Machine-learning estimates for materials that may not exist

When the (10-13) surface of Hf21Sc3N8 in P-62m is calculated with ML-DFT-r2SCAN, the surface energy γ is 2.1 J m⁻².
When dysprosium on the lanthanum site (DyLa) in Ba2LaBiO6 in C2/m, no. 12 (in the growth limit that most favours this defect) is calculated with ML-r2SCAN with HSE06 band edges (remark: further charges may be stable), the E_form (EF at midgap) is 0.1 eV.
We ran ML-r2SCAN+rVV10 on BeCP2 in I-42d (temperature: 300) and found that its direction-averaged phonon thermal conductivity of the isotopically pure crystal at 300 K from the Boltzmann transport equation with r2SCAN is 164 W m⁻¹ K⁻¹.
When C20Br5N4Cl15 in Pc is calculated with ML-r2SCAN+rVV10 (remark: without LO-TO splitting), the highest phonon wavenumber at q = 0 (without LO–TO splitting) is 1833 cm-1.